# Learned estimates of DFT results for known or invented materials (not calculations)

ML-r2SCAN+rVV10 predicts that Fe(110) on Nb2C(01−11) (anti-CdI2 structure) (remark: this method failed a lab check) has a work of interfacial separation per unit area of 4.1 J/m².

ML-r²SCAN predicts that a film of RuSr on a-HfO$_2$ (remark: a learned potential made the glass; this method failed a lab check) has an effective work function of 3.3 eV.

ML-RPBE gives the Au$_2$Pd$_6$Mg(001) surface (space group P4$_2$/mnm) an E$_{ads}$(N) from RPBE of 1.2 eV.

ML-r²SCAN gives Sc$_4$MgS$_5$ (space group P3m1) a B$_0$ of 93 GPa.

ML-r²SCAN gives AgCaCl$_6$ (space group P1) a formation enthalpy of -1.2 eV/atom.

ML-HSE06 gives Ga$_4$CaBaS$_8$ (space group P$\bar{3}$1m) a predicted bandgap of 3.1 eV.

ML-r2SCAN+rVV10 predicts that glassy Ge$_{30}$Te$_{16}$Se$_{54}$ (at.%) (remark: a learned potential made the glass) has a formation energy relative to the pure elements of -0.1 eV/atom.

ML-r2SCAN+rVV10 predicts that double-layer Nb$_2$ThO$_6$ (remark: this method failed a lab check) has a separation work of 0.44 J/m².

ML-r2SCAN+rVV10 gives glassy HfO$_2$–ZrO$_2$–Lu$_2$O$_3$–Al$_2$O$_3$ (60.8 mol% HfO$_2$, 22.2 mol% ZrO$_2$, 10.5 mol% Lu$_2$O$_3$, 6.4 mol% Al$_2$O$_3$) (remark: a learned potential made the glass) a Young's modulus of 141 GPa.

ML-DD-RSH-CAM predicts that Fe on Li's site in LiGe2N3 (space group Cmc21) (remark: further charges may be stable) has a (0/+1) donor level above the valence band of 4.4 eV.

ML-r²SCAN predicts that MgSi$_4$Pt$_3$ (space group F$\bar{4}$3m) has a predicted bandgap of 0.0 eV.

ML-r²SCAN gives the (10-10) surface of Hf2TiO6 (space group P-62m) an ionisation energy of 7.6 eV.

ML-r²SCAN predicts that the (110) surface of HfTiRh2 (space group P4/mmm) has a DFT-r2SCAN adsorption energy of atomic hydrogen of -0.8 eV.

ML-r2SCAN with HSE06 band edges gives nitrogen replacing sulfur (N$_{S}$) in InHg$_2$CuS$_4$ (space group Pmn2$_1$) (remark: further charges may be stable) a (−1/0) acceptor level above the valence band of 0.1 eV.

ML-r²SCAN predicts that glassy SiO$_2$–B$_2$O$_3$–Al$_2$O$_3$ (59.2 mol% SiO$_2$, 22.5 mol% B$_2$O$_3$, 18.3 mol% Al$_2$O$_3$) (remark: a learned potential made the glass) has a static relative permittivity of 4.4.

an ML model of a dielectric-dependent hybrid with spin–orbit coupling gives the Ag$_{0.5}$Na$_{0.5}$TaO$_3$/Bi$_{0.5}$Y$_{0.5}$GaO$_3$ heterojunction, coherently strained to (001)-oriented Y$_{0.5}$Bi$_{0.5}$GaO$_3$ (remark: this method failed a lab check) a CBO (Y$_{0.5}$Bi$_{0.5}$GaO$_3$ relative to Na$_{0.5}$Ag$_{0.5}$TaO$_3$) of 1.2 eV.

ML-r²SCAN gives the Sn$_2$NiSc(021) surface (space group Cmcm) a work function of 3.9 eV.

an ML model of a dielectric-dependent hybrid with spin–orbit coupling gives the KNbO$_3$/PbSnO$_3$ heterojunction, coherently strained to (001)-oriented Ba$_{0.5}$Ca$_{0.5}$Hf$_{0.5}$Ti$_{0.5}$O$_3$ (remark: this method failed a lab check) a VBO (KNbO$_3$ relative to PbSnO$_3$) of -0.4 eV.

ML-r²SCAN gives Pd$_3$Y$_2$ (space group I4/mmm) a plasma frequency of 4.6 eV.

ML-r²SCAN predicts that PrAl3(ScO3)4 (space group C2/c) has a hole effective mass m$_p$* of 2.5 m₀.

ML-r2SCAN+U+rVV10 predicts that CoNi$_2$CsN$_6$ (space group I4$_1$/amd) has a predicted bandgap of 0.5 eV.

ML-HSE06 with spin–orbit coupling gives the ZnTe$_{0.4375}$S$_{0.5625}$/Ga$_{0.125}$In$_{0.875}$P heterojunction, coherently strained to (001)-oriented InP (remark: this method failed a lab check) a CBO (In$_{0.875}$Ga$_{0.125}$P relative to ZnS$_{0.5625}$Te$_{0.4375}$) of -0.6 eV.

ML-r²SCAN gives the perovskite ScNdO$_3$(121) surface (remark: 4f levels left out) an ionisation energy of 6.2 eV.

ML-r2SCAN+rVV10 with HSE06 band edges predicts that the KMgF$_3$(100) (Pm$\bar{3}$m)/KCuO$_2$(010) (Cmcm) heterojunction has a VBO (KMgF$_3$ relative to KCuO$_2$) of -2.9 eV.